| Compound | Symmetry | Theory | States at the Fermi level [per eV per atom] |
|---|---|---|---|
| TiMg3Pt12 | P4/mmm, No. 123 | ML-r²SCAN | 0.81 |
| Ti2Fe2Al | Immm, No. 71 | ML-r²SCAN | 0.72 |
| ScZrPtRu | F-43m, No. 216 | ML-r²SCAN | 0.591 |
| Zr5Co2Cu | I4/mcm, No. 140 | ML-r²SCAN | 0.92 |
| ZrTiNbAu | P4mm, No. 99 | ML-r²SCAN | 1.00 |
| ScMgNi2 | Pnma, No. 62 | ML-r²SCAN | 0.601 |
| Ca2Pd4Ga3Al | R-3m | ML-r²SCAN | 0.437 |
| Cu6Ir7Ga16 | Fm-3m, No. 225 | ML-r²SCAN | 0.332 |
| Mg6Ir5Pd | Cmmm | ML-r²SCAN | 0.455 |
| Hf2NAs | R3m, No. 160 | ML-r²SCAN | 0.0641 |
| Ti2V2Rh | I4/mmm | ML-r²SCAN | 0.85 |
| Hf6CoIrRh4 | I-4m2, No. 119 | ML-r²SCAN | 0.600 |
| SrY2Pd3 | P4/mmm, No. 123 | ML-r²SCAN | 0.566 |
| FeIn2Al | P4/mmm, No. 123 | ML-r²SCAN | 0.303 |
| La2Y6Se5N2F5 | C2/m | ML-r²SCAN | 0.229 |
| La3Ge2Ag2Si4 | Immm, No. 71 | ML-r²SCAN | 0.357 |
| La7Os3 | P6_3mc, No. 186 | ML-r²SCAN | 0.84 |
| Sc4CdSi3SbSe5 | P-42m, No. 111 | ML-r²SCAN | 0.186 |
| CoLiAs | P4/nmm | ML-r²SCAN | 0.547 |
| Sc4Ru3Au | R-3m, No. 166 | ML-r²SCAN | 0.389 |
| Ru4TeGe6 | I-42m, No. 121 | ML-r²SCAN | 0.173 |
| In2RhN | I-42d | ML-r²SCAN+rVV10 | 0.249 |
| TiPt4Zn | C2/m, No. 12 | ML-r²SCAN | 0.462 |
| Nd14Ni12RhS12 | P-3 | ML-r²SCAN | 0.383 |